A La-on-Ba substitution (La_Ba) in BaSnS₃ [Pnma] (under the most favorable growth conditions for the defect) was studied in ML-r2SCAN+rVV10 with HSE06 band edges (remark: further charges may be stable), where its midgap formation energy equals -0.39 eV.
Within ML-r2SCAN with HSE06 band edges, an O-on-As substitution (O_As) in SrZnAsF [P4/nmm] (under the most favorable growth conditions for the defect) (remark: further charges may be stable) is found to have a midgap formation energy of 1.88 eV.
Within ML-r2SCAN with HSE06 band edges, an O vacancy defect (Vac_O) in Sr(OH)Br [Pnma] (under the most favorable growth conditions for the defect) (remark: further charges may be stable) is found to have a midgap formation energy of 1.72 eV.
Within an ML model of the study of a defect (r2SCAN+rVV10, against HSE06's band edges), a Sn-on-Bi substitution (Sn_Bi) in MgBi₂S₄ [R3̄m] (remark: further charges may be stable) is found to have a defect formation energy E_f (EF at midgap, most favorable chemical potentials) of 0.32 eV.
Within ML-r2SCAN with HSE06 band edges, a S-on-As substitution (S_As) in orthorhombic ZnAs (under the most favorable growth conditions for the defect) (remark: further charges may be stable) is found to have a midgap formation energy of 1.59 eV.
Within ML-r2SCAN with HSE06 band edges, O vacancy in Ce4PuO10 [I4/mmm] (in the growth that favours it most) (remark: further charges may be stable) is found to have a midgap formation energy of -1.23 eV.
Within ML-r2SCAN with HSE06 band edges, a Rh-on-Mg substitution (Rh_Mg) in MgBeS₂ [I4̄2d] (under the most favorable growth conditions for the defect) (remark: further charges may be stable) is found to have a midgap formation energy of 1.39 eV.
Within ML-r2SCAN+rVV10 with HSE06 band edges, interstitial Te in HgMg7Te8 [F-43m] (in the growth that favours it most) (remark: further charges may be stable) is found to have a midgap formation energy of 1.72 eV.
Within ML-r2SCAN with HSE06 band edges, Ge on B's site in BAs [F-43m] (in the growth that favours it most) (remark: further charges may be stable) is found to have a midgap formation energy of 2.13 eV.
A Se-on-P substitution (Se_P) in RuP₂ [Pnnm] (under the most favorable growth conditions for the defect) was studied in ML-r2SCAN with HSE06 band edges (remark: further charges may be stable), where its midgap formation energy equals 0.22 eV.
H at an interstitial site (Hᵢ) in BiIn₃S₄ [Cc] was studied in an ML model of the study of a defect (r2SCAN+rVV10, against HSE06's band edges) (remark: further charges may be stable), where its defect formation energy E_f (EF at midgap, most favorable chemical potentials) equals 0.49 eV.
Within an ML model of the study of a defect (r2SCAN, against HSE06's band edges), H at an interstitial site (Hᵢ) in FeP₄ [C2/c] (remark: further charges may be stable) is found to have a defect formation energy E_f (EF at midgap, most favorable chemical potentials) of 1.57 eV.
Within ML-r2SCAN with HSE06 band edges, a F-on-O substitution (F_O) in SrZn₄O₅ [P3m1] (under the most favorable growth conditions for the defect) (remark: further charges may be stable) is found to have a midgap formation energy of -0.68 eV.
Within ML-r2SCAN with HSE06 band edges, a S-on-N substitution (S_N) in Ca₃BN₃ [P4/mmm] (under the most favorable growth conditions for the defect) (remark: further charges may be stable) is found to have a midgap formation energy of 0.70 eV.
Within an ML model of the study of a defect (r2SCAN, against HSE06's band edges, with one trapped carrier's self-interaction removed), Bi on S's site in CaZnOS [P63mc] (remark: further charges may be stable) is found to have a defect formation energy E_f (EF at midgap, most favorable chemical potentials) of 2.28 eV.
Within ML-r2SCAN with HSE06 band edges, an As-on-S substitution (As_S) in IrSbS [Pbca] (under the most favorable growth conditions for the defect) (remark: further charges may be stable) is found to have a midgap formation energy of 0.54 eV.
Within ML-r2SCAN with HSE06 band edges, a N-on-O substitution (N_O) in SrSO₄ [Pnma] (under the most favorable growth conditions for the defect) (remark: further charges may be stable) is found to have a midgap formation energy of 2.41 eV.
Within ML-r2SCAN with HSE06 band edges, H at an interstitial site (Hᵢ) in Ga₂SiSe [I4̄2d] (under the most favorable growth conditions for the defect) (remark: further charges may be stable) is found to have a midgap formation energy of 1.65 eV.
Ga at an interstitial site (Gaᵢ) in Cd₂Ge₂As₃P [C2] (under the most favorable growth conditions for the defect) was studied in ML-r2SCAN+rVV10 with HSE06 band edges (remark: further charges may be stable), where its midgap formation energy equals 2.68 eV.
H at an interstitial site (Hᵢ) in CaBi₆V₄O₂₀ [P1̄] (under the most favorable growth conditions for the defect) was studied in ML-r2SCAN with HSE06 band edges (remark: further charges may be stable), where its midgap formation energy equals 0.14 eV.
Fe on Ga's site in AgCa2GaTe4 [I-42m] was studied in an ML model of the study of a defect (r2SCAN+rVV10, against HSE06's band edges) (remark: further charges may be stable), where its defect formation energy E_f (EF at midgap, most favorable chemical potentials) equals 0.43 eV.
Within ML-r2SCAN+rVV10 with HSE06 band edges, P on the Zr site (P_Zr) in ZrGa₂Cu₅PS₇ [P4̄] (under the most favorable growth conditions for the defect) (remark: further charges may be stable) is found to have a midgap formation energy of 1.21 eV.
C on P's site in GaAl3P4 [P-43m] (in the growth that favours it most) was studied in ML-r2SCAN with HSE06 band edges (remark: further charges may be stable), where its midgap formation energy equals 1.26 eV.
Interstitial H in NaAgSnTe2 [P4/nmm] was studied in an ML model of the study of a defect (r2SCAN+rVV10, against HSE06's band edges) (remark: further charges may be stable), where its defect formation energy E_f (EF at midgap, most favorable chemical potentials) equals 1.66 eV.